BaCa2VF8 [P2/m]; ML-r2SCAN+U; mean electron effective mass: 0.6 electron masses
monoclinic BaZrSiO5 [C2/c]; ML-DFT (r2SCAN); mean electron effective mass: 1.2 electron masses